# Surrogate-model predictions for real and hypothetical materials

Compound, Symmetry, System, Method, Remark, Result
a-As13Te59S28, -, -, ML-r2SCAN+rVV10, a learned potential made the glass, E-modulus 18.1 GPa
film of L-Mg2NF (001) on cubic SrTiO3 (100), -, -, ML-r2SCAN+rVV10 with HSE06 band edges, -, valence band offset of the film with respect to the substrate 1.08 eV
"CaZrO3/BiScO3 heterostructure, coherently strained to (001)-oriented SrTiO3", -, -, an ML model of a dielectric-dependent hybrid + spin-orbit coupling, this method failed a lab check, valence band offset of the first layer with respect to the second layer -1.39 eV
NiVAs, "Pnma, orthorhombic", (210) facet, an ML model of the study of adsorption in HSE06+D4 (starting from r2SCAN's structures), -, adsorption energy ΔE_H calculated with HSE06+D4 -0.88 eV
a-Li11As15Te74, -, -, ML-r2SCAN+rVV10, a learned potential made the glass, E-modulus 21.0 GPa
Si/Si0.28125Ge0.59375Sn0.125 on Si0.75Ge0.25(001), -, -, ML-HSE06 + spin-orbit coupling, this method failed a lab check, conduction band offset of the second layer with respect to the first layer 0.33 eV
NbS2/single-layer PtSe2 junction, -, -, ML-r2SCAN+rVV10, -, unrelaxed work of separation W_sep 0.32 J/m^2
Y2SrS4, "Pnma, orthorhombic", -, ML-r2SCAN meta-GGA, -, static dielectric constant κ 15.1
CrIn3F6, "R-3, rhombohedral", -, ML-HSE06 hybrid DFT, -, predicted bandgap 1.84 eV
GaTlBr4, "P2_1/c, monoclinic", -, ML-r2SCAN+rVV10, -, shear modulus G 5.5 GPa
K2Sc6Si2Pd11, C2, -, ML-r2SCAN meta-GGA, -, incompressibility 56 GPa
amorphous Tm0.7Al0.3O0.91N0.39 on InSb, -, -, ML-r2SCAN with hybrid band edges, a learned potential made the glass; this method failed a lab check; 4f levels left out, electron tunneling barrier 2.73 eV
monolayer α-In2Se3 (octahedral In down) on PtTe, -, -, ML-r2SCAN+rVV10 with HSE06 band edges, this method failed a lab check, electron injection barrier -0.22 eV
BiAl2Sb, "P-4m2, tetragonal", -, ML-r2SCAN and r2SCAN+rVV10, -, high-frequency dielectric constant ε∞ 12.0
GaN covered by a-Ti0.6Ta0.4O2.2, -, -, ML-r2SCAN with hybrid band edges, a learned potential made the glass; this method failed a lab check, electron tunneling barrier 0.85 eV
ordered Hg0.25Zn0.75SiAs2, "P-4, tetragonal", Hg_{Zn}, ML-HSE06 hybrid DFT, further charges may be stable, acceptor level (-/0) above Ev 1.68 eV
Ga2Co3Mn, "Cmmm, orthorhombic", (010) facet, ML-r2SCAN meta-GGA, -, work function Φ 4.68 eV
ordered Na1.5Li0.5ZrS3, "C2/m, monoclinic", -, ML-HSE06 hybrid DFT, -, predicted bandgap 2.61 eV
WCoGa15Yb3, "I4mm, tetragonal", -, ML-r2SCAN meta-GGA, -, formation energy -0.33 eV per atom
BaAu2GeSe4, I222, (100) surface, ML-r2SCAN+rVV10, -, surface energy σ 0.33 J/m^2
monolayer h-BN on PtTe2, -, -, ML-r2SCAN+rVV10 with HSE06 band edges, this method failed a lab check, electron injection barrier 3.18 eV
Cr6Sc, "Cmcm, orthorhombic", "V_{Sc}^{0}, Sc-rich chemical potentials", ML-r2SCAN meta-GGA, -, defect formation energy 3.37 eV
InCdSi3Al5, "Cc, monoclinic", -, ML-r2SCAN+rVV10, -, predicted bandgap 0.00 eV
CuScS2, "P2_1/c, monoclinic", Mg_{Cu}, ML-r2SCAN with HSE06 band edges, further charges may be stable, donor level (0/+) above Ev 1.94 eV